Surrogate-model predictions

At the ML-estimated HSE06 level, the 1NN complex of substitutional S on the O site with substitutional Ni on the Ga site in β-Ga2O3 (remark: shallow levels aren't counted) shows a ε(+3/+1) − E_V of 1.52 eV.

At the surrogate HSE06 level, the nearest-neighbour pair of one Ge atom in place of a host Ga atom and the V_Ga defect in ZB GaAs (remark: shallow levels aren't counted) shows a thermodynamic charge transition level (-1/-2) from the valence band of 0.45 eV.

At the ML-HSE06 level, the nearest-neighbour pair of the Cd-on-Y substitution and the V_O defect in cubic Y2O3 (Ia-3) (remark: shallow levels aren't counted) shows a transition level for +1/0 relative to the VBM of 3.53 eV.

At the ML-predicted HSE06 level, a nearest-neighbor pair of Te substituting for C and an Al atom occupying a Si site in 4H-SiC (remark: shallow levels aren't counted) shows a transition level for +1/-1 relative to the VBM of 2.86 eV.

At the surrogate HSE06 level, P on O's site next to interstitial H in monoclinic ZrO2 (remark: shallow levels aren't counted) shows a transition level above valence band (+4/+2) of 2.18 eV.

At the ML-HSE06 level, interstitial beryllium next to a Cr_i interstitial in 2H-MoS2 (P63/mmc) (remark: shallow levels aren't counted) shows a transition level above valence band (+2/+1) of 0.82 eV.

According to estimated HSE06, a nearest-neighbor pair of a Li_i interstitial and a Cr atom at an interstitial site in monoclinic HfO2 (remark: shallow levels aren't counted) has a thermodynamic charge transition level (+2/+1) from the valence band of 3.44 eV.

According to surrogate HSE06, a nearest-neighbor pair of interstitial H and Al on the Si site in α-quartz SiO2 (remark: shallow levels aren't counted) has a position of the +1/0 level above the VBM of 0.15 eV.

According to ML-estimated HSE06, the Se_O-H_i complex in θ-Al2O3 (C2/m) (remark: shallow levels aren't counted) has a transition level above valence band (+2/+1) of 0.72 eV.

According to estimated HSE06, Be on B's site next to F on N's site in cubic BN (remark: shallow levels aren't counted) has a +1/0 level, VBM-referenced of 4.29 eV.

According to ML-HSE06, hydrogen substituting for silicon paired with interstitial chromium in Si-I (remark: shallow levels aren't counted) has a thermodynamic charge transition level (0/-1) from the valence band of 0.9 eV.

According to surrogate HSE06, iodine in place of one nitrogen atom paired with sodium replacing an aluminum atom in w-AlN (remark: shallow levels aren't counted) has a E(0/-2) − E_VBM of 5.28 eV.